A fitted model's guesses for materials that may not exist (not first-principles results).

Q: What does ML-r2SCAN+rVV10 give for the ZnWO4(010) (P2/c)/Zn2SnO4(010) (Imma) [spinel (110)] interface (remark: this method failed a lab check)?
A: The interfacial work of separation is 1.4 J/m2.